# Surrogate-model predictions for known or invented materials (not calculations)

At the ML-r²SCAN level, the a-SiO$_2$/a-HfO$_2$ interface with Cs–Zr oxide interlayer (cation ratio 50:50) (remark: a learned potential made the glass; this method failed a lab check; the HfO2 is largely crystalline) shows a ΔV$_{th}$ of -1.140 V.

According to ML-r²SCAN, the a-SiO$_2$/a-HfO$_2$ interface with Al–Lu oxide interlayer (cation ratio 75:25) (remark: a learned potential made the glass; this method failed a lab check; the HfO2 is largely crystalline) has a ΔV$_{th}$ of 0.025 V.